Estimated by a model fitted to DFT

Calculations on tetragonal YSi2(001) with a V3Sn(100) overlayer with ML-estimated r2SCAN+rVV10 yield a work per unit area to separate the interface into two free surfaces of 2.94 J/m².

With ML-estimated r2SCAN+rVV10, we obtain for SnO(001) covered by Ta(110) (remark: this method failed a lab check: a work of adhesion's change between two substrates) a reversible work per unit area to separate the interface into two free surfaces of 1.62 J/m².

Calculations on I4/mcm V5Si3(100) on Pm-3m ZrRu(100) with ML-estimated r2SCAN+rVV10 yield a work per unit area to separate the interface into two free surfaces of 5.91 J/m².

Calculations on TiO(20-1) with a Nb(111) overlayer with ML-estimated r2SCAN+rVV10 yield a work per unit area to separate the interface into two free surfaces of 2.62 J/m².

With ML-estimated r2SCAN+rVV10, we obtain for Pm-3m CoGa(111) on Pm-3m LaPb3(100) a work per unit area to separate the interface into two free surfaces of 2.66 J/m².

Calculations on YSF(0001) with a Pd7Se4(010) overlayer with ML-estimated r2SCAN+rVV10 (remark: this method failed a lab check: work of separation) yield a work per unit area to separate the interface into two free surfaces of 0.48 J/m².

With ML-estimated r2SCAN+rVV10, we obtain for ZrC(100) with an AuSn4(010) overlayer a work per unit area to separate the interface into two free surfaces of 1.77 J/m².

Calculations on CuAlS2(101) with a Ba2BiSbO6(0001) overlayer with ML-estimated r2SCAN+rVV10 yield a work per unit area to separate the interface into two free surfaces of 0.56 J/m².

With ML-estimated r2SCAN+rVV10, we obtain for A15 W(111) with an YZn(100) overlayer a work per unit area to separate the interface into two free surfaces of 4.18 J/m².

With ML-estimated r2SCAN+rVV10, we obtain for CuAu(101) with a hexagonal Co(10-11) overlayer a work per unit area to separate the interface into two free surfaces of 3.31 J/m².

With ML-estimated r2SCAN+rVV10, we obtain for Nb3Ge(111) with an YH2(111) overlayer a work per unit area to separate the interface into two free surfaces of 2.33 J/m².

Calculations on Cmcm TaB(001) on Pm-3m TbZn(111) with ML-estimated r2SCAN+rVV10 yield a work per unit area to separate the interface into two free surfaces of 3.36 J/m².

With ML-estimated r2SCAN+rVV10, we obtain for Ba3GeO(010) with a HfGe2(010) overlayer (remark: this method failed a lab check: work of separation) a work per unit area to separate the interface into two free surfaces of 1.18 J/m².

With ML-estimated r2SCAN+rVV10, we obtain for CoPt(100) with a cubic TaN(100) overlayer a work per unit area to separate the interface into two free surfaces of 3.17 J/m².

With ML-estimated r2SCAN+rVV10, we obtain for YIr2(100) with a K(110) overlayer a work per unit area to separate the interface into two free surfaces of 1.38 J/m².

Calculations on Pnma Co2Si(100) on R-3m RbLuO2(10-14) with ML-estimated r2SCAN+rVV10 (remark: this method failed a lab check: work of separation) yield a work per unit area to separate the interface into two free surfaces of 1.69 J/m².